Rough figures, taken from calculations and perturbed at random.

Entry for a Zn–H defect pair (Zn$_\text{Ga}$–H$_\text{i}$) in monoclinic gallium oxide: approximate HSE06 association energy (energy cost of separating the pair) for neutral pair from neutral constituents = 4.2 eV.
Question: For an Al–H defect pair (Al$_\text{C}$–H$_\text{i}$) in diamond (carbon), what is the association energy (energy cost of separating the pair) for neutral pair from neutral constituents in approximate HSE06? Answer: about 3.4 eV.
The approximate HSE06 functional places the association energy (energy cost of separating the pair) for neutral pair from neutral constituents for a Ge–P defect pair (Ge$_\text{Si}$–P$_\text{Si}$) in alpha-quartz silica (#154) at 1.04 eV.
The approximate HSE06 value of the association energy (energy cost of separating the pair) for neutral pair from neutral constituents for a Mg–vacancy defect pair (Mg$_\text{Zr}$–V$_\text{O}$) in monoclinic zirconia (#14) is about 6.4 eV.
We report the approximate HSE06 association energy (energy cost of separating the pair) for neutral pair from neutral constituents for a Ga–P defect pair (Ga$_\text{Cd}$–P$_\text{Te}$) in CdTe (cadmium telluride) as about 2.0 eV.
In the approximate HSE06 description of Ba on Hf's site next to La on Hf's site in monoclinic HfO2 (P21/c) (remark: the host may rearrange around Ba_Hf–La_Hf(0); the host may rearrange around Ba_Hf(0)), the association energy (energy cost of separating the pair) for neutral pair from neutral constituents is 0.12 eV.
Next is a Si–C defect pair (Si$_\text{C}$–C$_\text{i}$) in diamond (carbon), where approximate HSE06 puts the association energy (energy cost of separating the pair) for neutral pair from neutral constituents at about 1.47 eV.
For the association energy (energy cost of separating the pair) for neutral pair from neutral constituents for a Ge–Co defect pair (Ge$_\text{Si}$–Co$_\text{i}$) in Si (silicon), the approximate HSE06 value is about -0.04 eV.
The short answer is that the approximate HSE06 association energy (energy cost of separating the pair) for neutral pair from neutral constituents for a H–H defect pair (H$_\text{i}$–H$_\text{i}$) in ZnTe (zinc telluride) is about 3.30 eV.
Note on a C–La defect pair (C$_\text{O}$–La$_\text{Hf}$) in ferroelectric orthorhombic hafnium oxide: association energy (energy cost of separating the pair) for neutral pair from neutral constituents with approximate HSE06 is about 3.32 eV.
Approximate HSE06 association energy (energy cost of separating the pair) for neutral pair from neutral constituents for a Be–Te defect pair (Be$_\text{Ga}$–Te$_\text{As}$) in CuAu-type As$_2$GaIn (ordered alloy structure): about 0.8 eV.
At the approximate HSE06 level, the association energy (energy cost of separating the pair) for neutral pair from neutral constituents for Si on Ge's site next to Si on Ge's site in rutile GeO2 (P42/mnm) is about -0.4 eV.
What does approximate HSE06 give for the association energy (energy cost of separating the pair) for neutral pair from neutral constituents of a Ga–N defect pair (Ga$_\text{Si}$–N$_\text{C}$) in 4H-silicon carbide (#186)? about 3.79 eV.
Approximate HSE06 predicts the association energy (energy cost of separating the pair) for neutral pair from neutral constituents for a Cl–vacancy defect pair (Cl$_\text{Se}$–V$_\text{Zn}$) in ZnSe (zinc selenide) to be about 2.23 eV.
For the association energy (energy cost of separating the pair) for neutral pair from neutral constituents for a F–vacancy defect pair (F$_\text{O}$–V$_\text{O}$) in rutile tin dioxide, the approximate HSE06 value is about 0.5 eV.
Checked the approximate HSE06 association energy (energy cost of separating the pair) for neutral pair from neutral constituents for a Mg–vacancy defect pair (Mg$_\text{Si}$–V$_\text{Si}$) in 4H-silicon carbide (remark: Mg_Si–v_Si(0) can rearrange into a lower defect; Mg_Si–v_Si can rearrange into a lower defect; v_Si can rearrange into a lower defect) and got about 1.4 eV.
According to approximate HSE06, the association energy (energy cost of separating the pair) for neutral pair from neutral constituents for a Sn–Zn defect pair (Sn$_\text{Ga}$–Zn$_\text{Ga}$) in GaAs (gallium arsenide) equals about 0.98 eV.
